Neural-network predictions for real and hypothetical materials (not first-principles results).

compound, symmetry, case, method, valence band maximum below the vacuum level [eV]
TlHgPS3, "I-4, tetragonal", "(210) surface, from the bulk band edges", ML-HSE06 hybrid DFT, 6.08
Sr5P8, C2/m, "(310) surface, from the bulk band edges", ML-r2SCAN meta-GGA, 4.04
Ba3Na3Sb2PO12, Pnma, "(101) surface, from the bulk band edges", ML-HSE06 hybrid DFT, 5.64
Ca3Sc4O9, "C2/m, monoclinic", "(31-1) surface, from the bulk band edges", ML-r2SCAN meta-GGA, 5.05
cobalt metaborate, "C2/c, monoclinic", "(010) surface, from the bulk band edges", ML-HSE06 hybrid DFT, 7.36
Ca2O(MoO4), C2/m, "(100) surface, from the bulk band edges", ML-r2SCAN meta-GGA, 6.67
SrY2F8, "P4/mmm, tetragonal", "(001) surface, from the bulk band edges", ML-HSE06 hybrid DFT, 9.38
Sr2Cu2CoO2Se2, "I4/mmm, tetragonal", "(001) surface, from the bulk band edges", ML-HSE06 hybrid DFT, 5.74